Estimated by a model fitted to DFT

When the iridium oxide (100) (rutile structure)/cobalt(0001) interface is calculated with surrogate r²SCAN+rVV10 (remark: this method has passed no lab check, and failed one on pairs that react), the work of separation is 3.2 J/m².
We ran surrogate r²SCAN+rVV10 on the titanium disilicide (021) (Cmcm)/C-type dysprosium oxide (110) interface (remark: this method failed a lab check: work of separation) and found that its work of separation is 1.4 J/m².
We ran surrogate r²SCAN+rVV10 on P4/mbm Mo3B2(100) on F-43m HfPdSn(100) (remark: this method failed a lab check: work of separation) and found that its work of separation is 4.3 J/m².
When the rhombohedral Bi4Se3(0001)/orthorhombic RuGa2(001) interface is calculated with surrogate r²SCAN+rVV10 (remark: this method failed a lab check: work of separation), the work of separation is 1 J/m².
We ran surrogate r²SCAN+rVV10 on the trigonal tin disulfide (0001)/trigonal tellurium(10-10) interface and found that its work of separation is 0.2 J/m².
We ran surrogate r²SCAN+rVV10 on the rhombohedral Zr3O(0001)/AuCu3-type TmIn3(111) interface and found that its work of separation is 3 J/m².
We ran surrogate r²SCAN+rVV10 on the tetragonal Hf3Te2(001)/rhombohedral Sb2Te2Se(0001) interface (remark: this method failed a lab check: work of separation) and found that its work of separation is 0.3 J/m².
When P6/mmm SrAg5(0001) on I-42d AgGaS2(103) is calculated with surrogate r²SCAN+rVV10 (remark: this method failed a lab check: work of separation), the work of separation is 1.5 J/m².